Approximate values from a learned model for materials that may not exist (not calculations).

Calculations on the junction between In0.25Al0.5625Ga0.1875As and Al0.3125Ga0.6875As0.8125P0.1875 grown on Al0.125Ga0.875P(001) with ML-HSE06+SOC (remark: this method failed a lab check) yield an E_c(Al0.3125Ga0.6875As0.8125P0.1875) - E_c(In0.25Al0.5625Ga0.1875As) of 0.2 eV.